Under ambient conditions, Tb6SiSb2 has an ML-estimated volume per atom of 27.8 Å³. Under ambient conditions, LaSi0.3P0.7Pt has an ML-estimated Debye temperature of 246 K. Under ambient conditions, lithium technetium oxide (LiTcO4) has an ML-estimated melting point of 1051 kelvin. Under ambient conditions, SbAsS3 has an ML-estimated room-temperature thermal conductivity of 1.27 W m⁻¹ K⁻¹. Under ambient conditions, scandium lanthanum zinc oxide (ScLaZn2O5) has an ML-estimated electron effective mass of 1.01 m0. Under ambient conditions, LiAlSn has an ML-estimated Debye temperature of 383 K. Under ambient conditions, DyBTa2O8 has an ML-estimated E_g of 3.95 electron volts. Under ambient conditions, Zr2N2O has an ML-estimated modulus of compression of 215 GPa. Under ambient conditions, potassium fluoride (KF3) has an ML-estimated enthalpy of formation from the elements of -1.35 eV/atom. Under ambient conditions, Cr2S4O11 [#14] has an ML-estimated enthalpy of formation from the elements of -1.48 eV/atom. Under ambient conditions, iridium boride (IrB2) has an ML-estimated coefficient of thermal expansion of 6.4 10⁻⁶/K. Under ambient conditions, Na0.9K0.1AlO2 has an ML-estimated modulus of compression of 93 GPa.